Surrogate-model predictions

Q: What does ML-estimated HSE06 give for a single Sb atom replacing Sr with a single Na atom replacing Sr as its nearest neighbour in tetragonal SrTiO3?
A: The pair binding energy (Na_Sr(-1) + Sb_Sr(+3) → Na_Sr–Sb_Sr(+2)) is 0.14 eV.